RbAlAgF6 in P-4, no. 81 / ML-r2SCAN+U / estimated band gap E_g 1.22 eV